Learned estimates of DFT results (not calculations)

Calculations on SeOF2 in P21 with ML-hybrid DFT (HSE06) yield an estimated band gap of 6.08 eV.
With ML-hybrid DFT (HSE06), we obtain for tetragonal Zn6In2Cu3O12 in No. 79 an estimated band gap of 2.79 eV.
With ML-GW (G₀W₀@r²SCAN), we obtain for rhombohedral Ba2La2CaW2O12 in No. 148 an estimated band gap of 5.18 eV.
With ML-hybrid DFT (HSE06), we obtain for HgBeS2 in Pmn21 an estimated band gap of 2.00 eV.
With ML-hybrid DFT (HSE06), we obtain for PbAsS2F in P-1 an estimated band gap of 2.42 eV.
Calculations on orthorhombic K2NaGaAs2 in No. 72 with ML-HSE06+D3 yield an estimated band gap of 1.67 eV.
With ML-hybrid DFT (HSE06), we obtain for Mg3ZnInSbSe4 in Cm an estimated band gap of 1.62 eV.
With ML-hybrid DFT (HSE06), we obtain for La3Y4Ag in P4/mmm an estimated band gap of 0.00 eV.
With ML-hybrid DFT (HSE06), we obtain for trigonal SnSi in No. 164 an estimated band gap of 0.05 eV.
With ML-hybrid DFT (HSE06), we obtain for monoclinic NaGdGeS4 in No. 4 an estimated band gap of 3.34 eV.
With ML-hybrid DFT (HSE06), we obtain for tetragonal HgHfSi2O7 in No. 100 an estimated band gap of 3.94 eV.
Calculations on rhombohedral In2VTe3O12 in No. 166 with ML-hybrid DFT (HSE06) yield an estimated band gap of 1.92 eV.
Calculations on rhombohedral Na5Mg2N3 in No. 160 with ML-hybrid DFT (HSE06) yield an estimated band gap of 0.98 eV.
Calculations on cubic Cu6CdGeTe8 in No. 216 with ML-hybrid DFT (HSE06) yield an estimated band gap of 0.00 eV.
Calculations on hexagonal AlGaS in No. 194 with ML-hybrid DFT (HSE06) yield an estimated band gap of 0.00 eV.
Calculations on cubic KLaAlNbO6 in No. 216 with ML-DD-RSH-CAM with spin-orbit coupling yield an estimated band gap of 5.52 eV.